According to ML-r²SCAN, AlZnCo3Ge2 (P4/mmm) has an elastic modulus c13 of 115 GPa.

According to ML-r²SCAN+rVV10, PdNb2Se2S4 (C2/m) has a minimum unscreened ħω_p over polarizations of 0.3 eV.

According to ML-r²SCAN, ordered Si0.75Sn0.25Ag2 (Cmcm) has a Drude plasma energy (maximum over directions) of 5.4 eV.

At the ML-r²SCAN level, Sc2ZnIn (P4/mmm) shows a spectral width of the indefinite-permittivity range of 0.00 eV.